Sample: cubic Li3S4V (P-43m). Known ML-estimated index of refraction: 2.0.
# room-temperature ML-estimated index n for Ge5O15Ti2Zr3
value = '2.32'